This document contains no calculations or measurements, only machine-learned estimates of what each named method would give. Some random noise has been added.

Density functional theory with estimated DFT-r2SCAN puts the bulk-to-interface segregation energy for the NiAs$_2$/Si(001) interface with palladium at an interstitial site (remark: an idealized interface) at -1.2 eV.
System: a single selenium atom replacing Si at the plane of contact between Nb$_3$Sn and Si(110) (remark: an idealized interface); functional: estimated DFT-r2SCAN; solute segregation energy (energy with the dopant at its preferred interface site less that with it in the semiconductor): -2.0 eV.
Turning to an extra copper atom between lattice sites at the interface of Si(111) with an overlayer of Er$_5$Si$_3$ (Mn5Si3 type) (remark: an idealized interface), the estimated DFT-r2SCAN segregation energy (minimum dopant energy over interface sites minus its energy within the semiconductor) amounts to -2.0 eV.
For the segregation energy (final minus initial energy as the dopant leaves the semiconductor interior for the best interface site) for an interface between YGe and Si(110) containing indium occupying one Si site (remark: an idealized interface), the estimated DFT-r2SCAN value is -1.1 eV.
We consider an interface between Sr$_5$Si$_3$ and SiGe(001) containing the H_i defect (remark: an idealized interface), for which the estimated DFT-r2SCAN segregation energy is -1.6 eV.
Estimated best-site segregation energy for the Ga_Si substitutional defect at the interface between NbB$_2$ and Si(110) (remark: an idealized interface) (estimated DFT-r2SCAN): -1.10 eV.
Next is the Fe_i defect at the junction of Mo$_3$Ga and Si(001) (remark: an idealized interface), where estimated DFT-r2SCAN puts the segregation energy (best interface site versus semiconductor bulk, negative values favour pile-up) at -2.4 eV.
In this work, the segregation energy (dopant energy at the best interface site minus that inside the semiconductor) for substitutional zinc on the Si site at the interface of V on Si(110) (remark: an idealized interface) at the estimated DFT-r2SCAN level is about -1.9 eV.
What does estimated DFT-r2SCAN give for the dopant segregation energy (positive if the dopant prefers the semiconductor interior to every interface site) of the magnesium-on-Si substitution at the plane of contact between Zr$_5$Ge$_3$ and Si(110) (remark: an idealized interface)? -3.00 eV.
The estimated DFT-r2SCAN value of the dopant segregation energy for the Zr_i defect in the interfacial region of WB$_2$/Si(111) (remark: an idealized interface) is -3.6 eV.
The short answer is that the estimated DFT-r2SCAN dopant segregation energy (best interface site relative to the semiconductor interior, negative if the interface is preferred) for one tellurium atom in place of a host Si atom in the interfacial region of VRh (relaxed from COD 1523175)/Si(001) (remark: an idealized interface) is about -2.05 eV.
